Surrogate-model predictions

When the 1NN complex of Al on the Si sublattice with Sn occupying one Si site in Si2N2O (Cmc21) is calculated with ML-predicted HSE06, the charge-neutral pair binding energy is 0.16 eV. We ran ML-estimated HSE06 on the nearest-neighbour configuration of an extra Na atom between lattice sites and a single Si vacancy in α-quartz SiO2 and found that its binding energy (positive if they attract) (Fermi level at the conduction band's bottom) is 3.38 eV. We ran ML-predicted HSE06 on a single C atom replacing Se and Si at a site normally held by W on neighbouring sites in bulk 2H-WSe2 and found that its neutral-state association energy is 0.31 eV. When Bi substituting for Si paired with a Co_i interstitial in diamond cubic Si is calculated with ML-predicted HSE06, the binding energy (positive if they attract) (Bi_Si(+1) + Co_i(0) → Bi_Si–Co_i(+1)) is -0.03 eV. When a single Ga interstitial in the first coordination shell of the Be interstitial in β-Ga2O3 is calculated with surrogate HSE06, the binding energy for Be_i(+2) + Ga_i(+3) → Be_i–Ga_i(+5) is -1.47 eV. We ran ML-HSE06 on La on Al's site next to Zn on Al's site in wurtzite AlN (P63mc) and found that its binding energy associated with La_Al(+1) + Zn_Al(0) → La_Al–Zn_Al(+1) is 0.49 eV. We ran ML-estimated HSE06 on the Sb_Cu substitutional defect directly beside a single Nb atom replacing Cu in cuprite (Cu2O) and found that its pair binding energy (Nb_Cu(+1) + Sb_Cu(+1) → Nb_Cu–Sb_Cu(+2)) is 0.25 eV. When a complex of substitutional Cl on the C sublattice and a H atom at an interstitial site in zinc-blende SiC is calculated with ML-HSE06, the fixed-charge binding energy (q = +2) is 1.89 eV. We ran surrogate HSE06 on Al on C's site next to interstitial Fe in C (Fd-3m) and found that its binding energy (Fermi level at the valence band's top) is 2.3 eV. We ran surrogate HSE06 on a single B interstitial immediately neighbouring O at an interstitial site in cubic BAs (F-43m) and found that its energy released by the reaction B_i(+1) + O_i(0) → B_i–O_i(+1) is 1.11 eV. When the 1NN complex of a single Si atom replacing Zr with a single Zn atom replacing Zr in monoclinic ZrO2 is calculated with estimated HSE06, the association energy for Si_Zr(+1) + Zn_Zr(0) → Si_Zr–Zn_Zr(+1) is 0.96 eV. When germanium on the indium site next to substitutional niobium on the gallium sublattice in crystalline InGaZnO4, with Ga and Zn ordered in rows is calculated with surrogate HSE06, the binding energy (positive if they attract) (Ge_In(+1) + Nb_Ga(+2) → Ge_In–Nb_Ga(+3)) is -0.44 eV. We ran ML-HSE06 on a rhenium atom occupying a hafnium site next to silicon on the hafnium site in hafnon, HfSiO4 and found that its binding energy evaluated at the valence band's top is -0.85 eV. When a complex of a Ga atom occupying a Ge site and an extra, interstitial F atom in α-quartz GeO2 is calculated with ML-estimated HSE06, the binding energy for E_F pinned at the host's own trapped hole's level is 0.25 eV. We ran ML-estimated HSE06 on Fe in place of one Hf atom next to a V_O vacancy in HfO2 (Pca21) and found that its reaction energy gain for Fe_Hf(-2) + v_O(0) → Fe_Hf–v_O(-2) is 0.54 eV. When one Mn atom in an interstitial position adjacent to As substituting for N in wurtzite GaN (P63mc) is calculated with ML-HSE06, the binding energy at E_F = the valence band's top is 0.02 eV. We ran ML-predicted HSE06 on Sr on Hf's site next to interstitial Co in Hf0.5Zr0.5O2 in hafnia's polar orthorhombic form, with Hf and Zr in alternate (001) planes and found that its binding energy (positive if they attract) (Fermi level at the conduction band's bottom) is 0.17 eV. We ran ML-HSE06 on a complex of substitutional Ca on the In sublattice and N substituting for P in ZB InP and found that its binding energy associated with Ca_In(-1) + N_P(0) → Ca_In–N_P(-1) is 0.54 eV. We ran ML-predicted HSE06 on a complex of niobium replacing a titanium atom and a sulfur atom occupying an oxygen site in rutile TiO2 (P42/mnm) and found that its binding energy of the complex formed via Nb_Ti(+1) + S_O(0) → Nb_Ti–S_O(+1) is -0.08 eV. When the B_Si substitutional defect in the first coordination shell of Nb on the Si sublattice in β-Si3N4 is calculated with ML-predicted HSE06, the binding energy (positive if they attract) (B_Si(-1) + Nb_Si(-1) → B_Si–Nb_Si(-2)) is -0.15 eV. When a nearest-neighbor pair of P at an O site and substitutional Fe on the Mg sublattice in periclase (MgO) is calculated with estimated HSE06, the complex binding energy with E_F at mid-gap is 1.76 eV. When the Be_Al-F_i pair in alpha-Al2O3 (R-3c) is calculated with ML-HSE06, the pair binding energy at total charge -1 is 0.62 eV. When the Sr_La-Cr_i complex in hexagonal La2O3 (P-3m1) is calculated with estimated HSE06, the energy released by the reaction Sr_La(-1) + Cr_i(+4) → Sr_La–Cr_i(+3) is 0.92 eV. We ran estimated HSE06 on F on S's site next to Si on Zn's site in zinc-blende ZnS (F-43m) and found that its complex binding energy with E_F at the valence band's top is -0.67 eV.